ML estimates for real and hypothetical materials (not simulated directly)

Task: estimate the ML-r²SCAN result for Li4Hg(NH2)6 in C2221, no. 20.
Answer: electronic permittivity 2.86

Q: What does an ML model of the study of adsorption in HSE06 (starting from r2SCAN's structures) give for a (110) slab of LaCu3Co4 in Pm-3n, no. 223?
A: The adsorption energy of CO by HSE06 is -2.08 eV.

Q: What does ML-r²SCAN give for Nb3Ni5Sb5 in C2, no. 5?
A: The shear modulus is 65 GPa.

Task: estimate the ML-r2SCAN+rVV10 result for a film of lutetium monosulfide (100) [Fm-3m] on PdHg(101) [P4/mmm] (remark: this method failed a lab check).
Answer: work of separation 1.87 J/m²

Task: estimate the ML-r²SCAN result for a (100) slab of Ba36NaAuS2O36 in P21/c, no. 14 (from the bulk band edges).
Answer: ionization potential 2.94 eV

Task: estimate the ML-r2SCAN+rVV10 result for GeIrSe in Pbca, no. 61.
Answer: predicted band gap 0.92 eV

Task: estimate the ML-RPBE result for a (11-20) slab of BaSrCuGe in R3m, no. 160.
Answer: adsorption energy of H by RPBE -0.49 eV

Q: What does ML-r2SCAN with HSE06 band edges give for Cr on the Ge site (CrGe) in GeSi3 in P-4m2, no. 115 (remark: further charges may be stable)?
A: The transition level above valence band (0/-1) is 0.77 eV.

Task: estimate the ML model of the study of a defect (r2SCAN, against HSE06's band edges) result for Mg on the Al site (MgAl) in HgAlPSe in R3m, no. 160 (remark: further charges may be stable).
Answer: defect's formation energy in mid-gap, under the growth that favours it 1.22 eV

Q: What does ML-r²SCAN give for K2Mo2O7 in Cmce, no. 64?
A: The energy of formation is -2.25 eV per atom.

Q: What does ML-r2SCAN+rVV10 with HSE06 band edges give for a Ti2CCl2 contact to 1L WSi2N4 (remark: this method failed a lab check)?
A: The electron barrier is 2.00 eV.

Q: What does ML-r2SCAN+rVV10 give for a nickel disilicide (110) contact to 1L h-BN?
A: The unrelaxed work of separation is 0.32 J/m².

Q: What does ML-r²SCAN give for Ca6Be7Fe4Ge7 in Cmmm, no. 65?
A: The shear modulus is 51 GPa.

Q: What does ML-r²SCAN give for Sc6TiPo2Te3 in P4/nmm (remark: without LO-TO splitting)?
A: The top optical phonon is 270 cm⁻¹.

Task: estimate the ML-r2SCAN+rVV10 result for Si–Zr–O–N glass (31.5 at.% Si, 6.9 at.% Zr, 30.8 at.% O and 30.8 at.% N) (remark: a learned potential made the glass).
Answer: formation energy -2.04 eV/atom

Task: estimate the ML-BEEF-vdW, on RPBE's structures result for a (103) slab of Ba2Zn4ScFe3 in P4mm, no. 99.
Answer: adsorption energy of H by BEEF-vdW -0.47 eV